YIn3Br6 (space group P21/c) was studied in ML-r²SCAN+rVV10, where its energy of formation equals -1.3 eV per atom.

Within ML-r²SCAN with HSE06 band edges, BAs(001) covered by CuTe (remark: this method failed a lab check) is found to have an electron barrier of 1.3 eV.

Within ML-r²SCAN+U, the FeNb2O7(101) surface (space group P2/c) (from the bulk band edges) is found to have an ionization potential of 7.8 eV.

Within ML-r²SCAN with HSE06 band edges, N on Si's site in Si (space group Fd-3m) (remark: further charges may be stable) is found to have a transition level above valence band (0/-1) of 0.9 eV.

Within ML-DFT (r2SCAN), ScSb15O24 (space group I212121) is found to have an estimated band gap of 2.8 eV.

MgBe4AlH13 (space group P-1) was studied in ML-DFT (r2SCAN), where its mean electron mass equals 0.8 electron masses.

CuPd(110) on MgAl2O4(001) was studied in ML-r²SCAN+rVV10 with HSE06 band edges, where its electron barrier equals 3.6 eV.

the orthorhombic Co2Si(100)/orthorhombic Ba2ZnBi2(010) contact was studied in ML-r²SCAN+rVV10 with HSE06 band edges (remark: this method failed a lab check), where its electron barrier equals 0.1 eV.